formula & symmetry & method & result \\
\hline
Al₃Si₃P₃H₄O₁₆ & Pc & ML-r2SCAN & electronic permittivity 2.38 \\
Bi2In2Se5 & P3m1 & ML-r2SCAN & electronic permittivity by r2SCAN 12.1 \\